Estimates for ideal, clean interfaces

compound & theory & remark & ideal work of separation [J m⁻²] \\
\hline
tetragonal AgInTe$_{2}$(001) deposited on cubic MgSe$_{2}$(100) & surrogate r2SCAN+rVV10 & - & 0.44 \\
trigonal Sc$_{2}$C(0001) deposited on tetragonal NbP(103) & surrogate r2SCAN+rVV10 & - & 3.47 \\
P63/mmc Mg(0001) on P63/mmc Cr2AlC(10-10) & surrogate r2SCAN+rVV10 & - & 1.81 \\
trigonal V$_{6}$C$_{5}$(0001) deposited on cubic NiSi$_{2}$(111) & surrogate r2SCAN+rVV10 & - & 3.3 \\
trigonal Ag$_{2}$F(01$\bar{1}$1) deposited on cubic LiGa(110) & surrogate r2SCAN+rVV10 & - & 2.15 \\
P-3m1 Zr5Te6(11-20) on Pm-3m TmTl(110) & surrogate r2SCAN+rVV10 & - & 1.59 \\
Cmce Ga(100) on I41/a CaZnF4(112) & surrogate r2SCAN+rVV10 & this method failed a lab check: work of separation & 0.49 \\
K(110) on LiTaO3(10−10) (lithium niobate structure) & surrogate r2SCAN+rVV10 & this method failed a lab check: a work of adhesion's change between two substrates & 0.81 \\
cubic Rb$_{2}$TeCl$_{6}$(100) deposited on rhombohedral GaF$_{3}$(10$\bar{1}$4) & surrogate r2SCAN+rVV10 & - & 0.4 \\
rhombohedral Ti$_{2}$O$_{3}$(01$\bar{1}$2) deposited on monoclinic SnNb$_{2}$O$_{6}$(100) & surrogate r2SCAN+rVV10 & this method failed a lab check: work of separation & 1 \\
Pm-3m ThTe(110) on P63/mmc YSF(10-10) & surrogate r2SCAN+rVV10 & this method failed a lab check: work of separation & 1.3 \\
cubic Yb(111) deposited on hexagonal Mg(0001) & surrogate r2SCAN+rVV10 & - & 1.44 \\
orthorhombic HfSi$_{2}$(010) deposited on tetragonal NbGa$_{3}$(101) & surrogate r2SCAN+rVV10 & - & 3.08 \\
tetragonal Sn(110) deposited on monoclinic Cu$_{2}$SnS$_{3}$(010) & surrogate r2SCAN+rVV10 & this method failed a lab check: work of separation & 1.04 \\
Cmcm ZrSi2(010) on Pnnm RuP2(101) & surrogate r2SCAN+rVV10 & this method failed a lab check: work of separation & 3.56 \\
Pt$_{3}$Sn(111)–Li$_{2}$O(110) (antifluorite structure) interface & surrogate r2SCAN+rVV10 & this method failed a lab check: a work of adhesion's change between two substrates & 1.17 \\
monoclinic CuAl(11$\bar{2}$) deposited on hexagonal PtSn(10$\bar{1}$1) & surrogate r2SCAN+rVV10 & - & 3.12 \\
P4/mmm NbRu(101) on P4/mbm Mo3B2(201) & surrogate r2SCAN+rVV10 & - & 5.05 \\
hexagonal V$_{2}$AlC(0001) deposited on cubic Co$_{2}$MnSn(111) & surrogate r2SCAN+rVV10 & - & 5.2 \\
tetragonal SrZnF$_{4}$(112) deposited on monoclinic GdNbO$_{4}$(010) & surrogate r2SCAN+rVV10 & - & 1.46 \\
P6222 NbSi2(0001) on Pm-3m ScPd3(100) & surrogate r2SCAN+rVV10 & - & 3.83 \\
hexagonal NbSi$_{2}$(0001) deposited on orthorhombic CaCl$_{2}$(010) & surrogate r2SCAN+rVV10 & this method failed a lab check: work of separation & 0.8 \\
Fm-3m Ag(100) on Fddd Ag2SeO4(011) & surrogate r2SCAN+rVV10 & this method failed a lab check: work of separation & 1.22 \\
P42/mnm MoO2(001) on R-3m Pt2Te3(0001) & surrogate r2SCAN+rVV10 & - & 0.79 \\